- ZnIn2Te4 (100)/Ba2SnO4 (001): ML-r²SCAN+rVV10 with HSE06 band edges valence band offset ΔEv (positive if lower in the substrate) -0.1 eV